Learned estimates of DFT results for possibly hypothetical materials

* C4H6AgN3O5 (Pnma): ML-r²SCAN enthalpy of formation -0.40 eV atom⁻¹
* Mo4Pd3 (I4/mmm): ML-GGA-PBEsol bulk resistivity at room temperature 20.1 μΩ-cm
* KMgFe(PO4)2 (P-1): ML-r2SCAN+U (remark: without LO-TO splitting) highest optical phonon frequency at Γ 1169 cm⁻¹
* Ca2PuO5 (C2/c): ML-r²SCAN (remark: without LO-TO splitting) highest optical phonon frequency at Γ 714 cm⁻¹
* ScOI (P4_2/mmc): ML-r2SCAN+U enthalpy of formation -2.82 eV atom⁻¹
* amorphous As20Ge17Sb14Te49: ML-r2SCAN+D3 (remark: a learned potential made the glass) predicted electronic gap not counting tail states 1.01 eV
* LaZn4 on 6H-SiC(0001): ML-r2SCAN with HSE06 band edges (remark: this method failed a lab check) n-type barrier height 0.93 eV
* Mn3GaFe8Ir4 (I4/mmm): ML-r²SCAN shear elastic modulus 78 GPa
* ML germanium selenide/titanium carbide (100) interface: ML-r2SCAN+rVV10 ideal work of separation (unrelaxed) 0.90 J/m^2
* Pd2IrS2 (Ibam), (110) surface: ML-r²SCAN work function Φ 5.10 eV
* In0.6875Ga0.3125As0.625P0.375–InAlP (In content 68.75%) heterointerface (substrate: InP(001)): ML-HSE06 + SOC (remark: this method failed a lab check) valence band discontinuity ΔEv (positive if higher in In0.6875Ga0.3125As0.625P0.375) 0.36 eV
* crystalline Nb3PtN4/a-ZrO2 gate stack, with 4.5 interfacial O atoms per nm²: ML-r²SCAN (remark: a learned potential made the glass) work of separation W_sep without relaxation 4.42 J/m^2